According to ML-r²SCAN with HSE06 band edges, F_O in Mg2ZnO3 (magnesium zinc oxide) (space group P-3m1, No. 164) (remark: further charges may be stable) has a (+1/0) level relative to the valence band maximum of 4.93 eV. According to ML-DFT-HSE06, Hf_i in HfNb4O8 (hafnium niobium oxide) (space group Cmce, No. 64) (remark: further charges may be stable) has a (+1/0) level relative to the valence band maximum of 1.45 eV. According to ML-r²SCAN+rVV10 with HSE06 band edges, Te on Cd's site in Cd4TeO3 (space group Pmm2) (remark: further charges may be stable) has a (+1/0) level relative to the valence band maximum of 0.38 eV. At the ML-DFT-HSE06 level, Y_i in Sr2YSnN3 (strontium yttrium tin nitride) (space group P2_1/m, No. 11) (remark: further charges may be stable) shows a (+1/0) level relative to the valence band maximum of 1.22 eV. At the ML-r²SCAN with HSE06 band edges level, Ni_Co in farringtonite-type MgCo2P2O8 (remark: further charges may be stable) shows a (+1/0) level relative to the valence band maximum of 1.06 eV. According to ML-DD-RSH-CAM, F_O in fluorite thorium dioxide (remark: further charges may be stable) has a (+1/0) level relative to the valence band maximum of 6.61 eV. According to ML-DFT-HSE06, S on P's site in Be2Si2AsP3 (space group C2) (remark: further charges may be stable) has a (+1/0) level relative to the valence band maximum of 1.63 eV. At the ML-r²SCAN+rVV10 with HSE06 band edges level, Na_Li in Li6Na3GaSb4 (lithium sodium gallium antimonide) (space group P6_3/mmc, No. 194) (remark: further charges may be stable) shows a (+1/0) level relative to the valence band maximum of 0.01 eV. At the ML-DFT-HSE06 level, Zn_Au in K5AuP2 (potassium gold phosphide) (space group P6_3/mmc, No. 194) (remark: further charges may be stable) shows a (+1/0) level relative to the valence band maximum of 0.71 eV. At the ML-DFT-HSE06 level, Sc_Cd in cadmium selenide (space group F-43m, No. 216) (remark: further charges may be stable) shows a (+1/0) level relative to the valence band maximum of 1.52 eV. At the ML-DFT-HSE06 level, V_O in zinc oxide (space group Fm-3m, No. 225) (remark: further charges may be stable) shows a (+1/0) level relative to the valence band maximum of 2.19 eV. At the ML-DFT-HSE06 level, Se_Ca in PbCdCaSe2S2 (space group Pnma, No. 62) (remark: further charges may be stable) shows a (+1/0) level relative to the valence band maximum of 0.51 eV. According to ML-DD-RSH-CAM, B_C in C16H14O4 (space group P-1, No. 2) (remark: further charges may be stable) has a (+1/0) level relative to the valence band maximum of 1.40 eV. According to ML-DFT-HSE06, N_O in Bi3AsO3 (space group C2/m, No. 12) (remark: further charges may be stable) has a (+1/0) level relative to the valence band maximum of 0.03 eV. At the ML-r²SCAN with HSE06 band edges level, Cl_O in Ag2ZrO3 (silver zirconium oxide) (space group P2_1/c, No. 14) (remark: further charges may be stable) shows a (+1/0) level relative to the valence band maximum of 2.32 eV. According to ML-r²SCAN with HSE06 band edges, Si_B in boron phosphide (space group P6_3mc, No. 186) (remark: further charges may be stable) has a (+1/0) level relative to the valence band maximum of 1.65 eV. According to ML-r²SCAN with HSE06 band edges, O_i in silver indium oxide (space group R-3m, No. 166) (remark: further charges may be stable) has a (+1/0) level relative to the valence band maximum of 0.72 eV. According to ML-DFT-HSE06, F_In in TcIn15Se16S8 (space group P31m, No. 157) (remark: further charges may be stable) has a (+1/0) level relative to the valence band maximum of 0.41 eV. At the ML-r²SCAN with HSE06 band edges level, F_O in Bi2GeO5 (space group Cmc2_1, No. 36) (remark: further charges may be stable) shows a (+1/0) level relative to the valence band maximum of 3.44 eV. At the ML-DFT-HSE06 level, S_As in zinc germanium arsenide (space group I-42d, No. 122) (remark: further charges may be stable) shows a (+1/0) level relative to the valence band maximum of 1.00 eV. At the ML-DD-RSH-CAM level, H_i in barium molybdate (space group I4_1/a, No. 88) (remark: further charges may be stable) shows a (+1/0) level relative to the valence band maximum of 5.18 eV. At the ML-DFT-HSE06 level, V_F in Sr3HfF10 (strontium hafnium fluoride) (space group Cmcm, No. 63) (remark: further charges may be stable) shows a (+1/0) level relative to the valence band maximum of 7.83 eV. According to ML-DD-RSH-CAM, Ag_i in LaAgSe2 (lanthanum silver selenide) (space group P2_12_12_1, No. 19) (remark: further charges may be stable) has a (+1/0) level relative to the valence band maximum of 2.22 eV. According to ML-DD-RSH-CAM, V_O in Zn2GdLaGe3O11 (space group C2/m, No. 12) (remark: further charges may be stable) has a (+1/0) level relative to the valence band maximum of 3.78 eV.